Values estimated by a neural network for possibly hypothetical materials (not calculations)

rhombohedral Ga$_{2}$AgLiNa$_{4}$F$_{12}$ (#146) by ML-DFT (r2SCAN) → electronic permittivity 2.11
tetragonal Mo$_{8}$TiLa$_{3}$O$_{27}$ (#142), T = 300 K by ML-r2SCAN+U → isotopically pure lattice thermal conductivity 2.26 W/(m K)
Ta$_{2}$Se/single-layer α-In$_{2}$Se$_{3}$ (octahedral In down) contact by ML-r2SCAN+rVV10 with HSE06 band edges (remark: this method failed a lab check) → electron barrier -0.44 eV
Zr7SnO16 (P-1), Zr and Sn on each other's sites, charge: 0 by ML-DFT (r2SCAN) → energy to exchange two nearby atoms -0.14 eV
La2ZrSi2 (P4/mbm) by ML-DFT (r2SCAN) → plasma frequency 2.17 eV
Cd4Te3S (Pmn21) by ML-hybrid DFT (HSE06) → predicted band gap 1.60 eV
trigonal AlKRb$_{2}$Br$_{6}$ (#164) by ML-hybrid DFT (HSE06) → predicted band gap 4.51 eV
tetragonal Cu$_{4}$Co$_{6}$Fr$_{3}$O$_{7}$ (#139) by ML-DFT (r2SCAN) → energy of formation -0.83 eV per atom
orthorhombic CuBaO$_{2}$ (#62), point defect Cl$_{O}$ by ML-r2SCAN with HSE06 band edges (remark: further charges may be stable) → transition level above valence band (+1/0) 1.77 eV
trigonal TiLaSbO$_{6}$(2$\bar{1}$$\bar{1}$2) surface (#149) by an ML model of the study of adsorption in HSE06 (starting from r2SCAN's structures) → adsorption energy of NH3 by HSE06 -1.22 eV
trigonal Cr$_{7}$SnTe$_{14}$ (#147) by ML-DFT (r2SCAN) → energy of formation -0.38 eV per atom
Y(0001)–rutile-structured SnO$_{2}$(100) interface by ML-r2SCAN+rVV10 with HSE06 band edges → electron barrier -0.52 eV
rhombohedral AuAgNi$_{2}$Ba$_{6}$ (#146) by ML-DFT (r2SCAN) → shear modulus 7.5 GPa
film of fcc Pd(100) on cubic Rb$_{2}$Se(111) by ML-r2SCAN+rVV10 (remark: this method failed a lab check) → work of separation 0.91 J/m²
orthorhombic Mo$_{3}$In$_{2}$O$_{12}$(111) surface by ML-DFT (r2SCAN) → ionization potential 7.91 eV
triclinic Sr$_{5}$B$_{2}$As$_{6}$(1$\bar{1}$0) surface (#2), from the bulk band edges by ML-r2SCAN+rVV10 → ionization potential 3.75 eV